Estimated by a model fitted to DFT

Within ML-estimated r2SCAN+rVV10, Sr(111) on ZnO(10−10) (wurtzite structure) (remark: this method failed a lab check: a work of adhesion's change between two substrates) is found to have an interface separation energy of 1.54 J/m^2.
P63/mmc Ti3AlC2(0001) on I-42d CuAlTe2(103) was studied in ML-estimated r2SCAN+rVV10 (remark: this method failed a lab check: work of separation), where its work of separation per unit area equals 2.75 J/m^2.